| Formula | Symmetry | Theory | Result |
|---|---|---|---|
| SrScCrO4 | Pnma | ML-DFT-HSE06 | electronic permittivity 4.32 |
| CsInAs₄ | C2, No. 5 | ML-DFT-r2SCAN | electronic permittivity by r2SCAN 7.80 |
| Na₂ZnPo₂ | Ibam, No. 72 | ML-r²SCAN and r²SCAN+rVV10 | electronic permittivity 7.11 |
| Sb₆MnTe₁₀ | R3̄m, No. 166 | ML-DFT-HSE06 | electronic permittivity 26.5 |
| C₁₂H₁₄O₄S | P2₁, No. 4 | ML-r²SCAN+U and HSE06 | electronic permittivity 2.68 |
| AlGaP₂ | Imm2, No. 44 | ML-DFT-r2SCAN | electronic permittivity by r2SCAN 8.3 |
| Sn5SeS4 | Cmc21 | ML-DFT-r2SCAN | electronic permittivity 11.9 |
| BaLi₂MgRh₂F₁₂ | P2₁, No. 4 | ML-DFT-r2SCAN | electronic permittivity 2.59 |
| RaTa₂O₃(PO₄)₂ | R3̄m, No. 166 | ML-DFT-HSE06 | electronic permittivity 3.29 |
| HfZrSn₂O₆ | P2₁/c, No. 14 | ML-DFT-HSE06 | electronic permittivity 5.38 |
| RaSm₂PtO₅ | P4/mbm, No. 127 | ML-DFT-r2SCAN | electronic permittivity 5.16 |
| TlCuO | Cmcm, No. 63 | ML-DFT-r2SCAN | electronic permittivity 8.1 |